Q: What does ML-r2SCAN give for the (010) surface of Pt2GaAl3 [Pmc21]?
A: The r2SCAN E<sub>ad</sub>(OH) is -1.45 eV.

Task: estimate the ML model of the study of adsorption in HSE06 (starting from r2SCAN's structures) result for the (1 1 0) surface plane of tetragonal Zn<sub>2</sub>NiF<sub>6</sub> [P4<sub>2</sub>/mnm, tetragonal].
Answer: energy of adsorption of CO from the Heyd–Scuseria–Ernzerhof (HSE06) functional -0.44 eV

Q: What does ML-RPBE give for the (110) surface of Ra4SnBi [I4mm]?
A: The nitrogen adsorption energy calculated with the RPBE functional is -0.02 eV.

Task: estimate the ML-RPBE result for the (0 0 1) surface plane of orthorhombic VTi<sub>4</sub> [Fmmm, orthorhombic].
Answer: oxygen adsorption energy calculated with the RPBE functional -3.07 eV

Q: What does an ML model of the study of adsorption in HSE06 (starting from r2SCAN+rVV10's structures) give for the (10-10) surface plane of hexagonal ZrMn<sub>3</sub>Se<sub>8</sub> [P-6m2, hexagonal]?
A: The hybrid-DFT (HSE06) adsorption energy for *H is -0.38 eV.

Task: estimate the ML-RPBE result for the (103) surface of Y2Co5Pd9 [I4/mmm].
Answer: oxygen adsorption energy calculated with the RPBE functional -0.65 eV

Task: estimate the ML-r2SCAN result for the (2 0 1) surface plane of tetragonal MgPd<sub>2</sub>Sc<sub>2</sub> [P4/mbm, tetragonal].
Answer: ΔE_H* (r2SCAN) -0.79 eV

Q: What does ML-RPBE give for the (1 1 1) surface plane of cubic MnPt<sub>6</sub>Cu [Fm-3m, cubic]?
A: The RPBE adsorption energy of OH is 0.48 eV.

Q: What does ML-r2SCAN give for the (11-23) surface plane of rhombohedral Hf<sub>3</sub>O [R-3c, rhombohedral]?
A: The ΔE_F* (r2SCAN) is -3.03 eV.

Q: What does ML-RPBE give for the (110) surface of Co5Pt4Si [P4/mmm]?
A: The hydrogen adsorption energy calculated with the RPBE functional is -0.37 eV.

Task: estimate the ML-r2SCAN result for the (0001) surface plane of hexagonal Ca<sub>2</sub>PbC [P6<sub>3</sub>/mmc, hexagonal].
Answer: ΔE_F* (r2SCAN) -3.09 eV

Task: estimate the ML-RPBE result for the (1 1 0) surface plane of tetragonal CaLaAlO<sub>4</sub> [I4mm, tetragonal].
Answer: nitrogen adsorption energy calculated with the RPBE functional 1.77 eV

Task: estimate the ML-RPBE result for the (10-1) surface of Cu2RuO6 [P21/m].
Answer: nitrogen adsorption energy calculated with the RPBE functional 1.83 eV

Task: estimate the ML model of the study of adsorption in HSE06+D4 (starting from r2SCAN's structures) result for the (0 0 1) surface plane of triclinic Hf<sub>3</sub>InPd<sub>6</sub> [P-1, triclinic].
Answer: E<sub>ads</sub>(O) from HSE06+D4 -0.95 eV

Task: estimate the ML model of the study of adsorption in HSE06 (starting from r2SCAN's structures) result for the (1 1 0) surface plane of tetragonal zinc silicon diarsenide [I-42d, tetragonal].
Answer: hybrid-DFT (HSE06) adsorption energy for *O 0.36 eV

Q: What does an ML model of the study of adsorption in HSE06+D4 (starting from r2SCAN's structures) give for the (01-12) surface plane of rhombohedral Ni<sub>4</sub>RhGaSc<sub>4</sub> [R3m, rhombohedral]?
A: The E<sub>ads</sub>(H) from HSE06+D4 is -1.04 eV.

Q: What does an ML model of the study of adsorption in HSE06+D4 (starting from r2SCAN's structures) give for the (0 1 0) surface plane of monoclinic Cu<sub>2</sub>SnTeS<sub>2</sub> [Cc, monoclinic]?
A: The E<sub>ads</sub>(O) from HSE06+D4 is 2.07 eV.

Q: What does ML-RPBE give for the (001) surface of Ca5Ni4 [C2/m]?
A: The hydrogen adsorption energy calculated with the RPBE functional is -0.53 eV.

Q: What does ML-BEEF-vdW, on RPBE's structures give for the (01-15) surface plane of rhombohedral Mn<sub>5</sub>CuSn<sub>2</sub>GeB<sub>2</sub> [R-3m, rhombohedral]?
A: The adsorption energy ΔE<sub>ads</sub> of CO calculated with the BEEF-vdW functional is -1.22 eV.

Q: What does ML-RPBE give for the (1 1 1) surface plane of cubic ruthenia [Pa-3, cubic]?
A: The nitrogen adsorption energy calculated with the RPBE functional is 1.34 eV.

Q: What does an ML model of the study of adsorption in HSE06 (starting from r2SCAN's structures) give for the (1 0 0) surface plane of orthorhombic Ni<sub>2</sub>Sn [Pnma, orthorhombic]?
A: The energy of adsorption of CO from the Heyd–Scuseria–Ernzerhof (HSE06) functional is -1.80 eV.

Q: What does ML-RPBE give for the (1 1 0) surface plane of cubic Ca<sub>7</sub>Y [Fm-3m, cubic]?
A: The hydrogen adsorption energy calculated with the RPBE functional is -0.72 eV.

Q: What does an ML model of the study of adsorption in HSE06 (starting from r2SCAN's structures) give for the (120) surface of Zr2AlAs [Amm2]?
A: The hybrid-DFT (HSE06) adsorption energy for *O is -2.49 eV.

Q: What does ML-r2SCAN give for the (1 0 0) surface plane of tetragonal Hf<sub>4</sub>ZrCaGa<sub>2</sub> [I4/mcm, tetragonal]?
A: The ΔE_H* (r2SCAN) is -1.20 eV.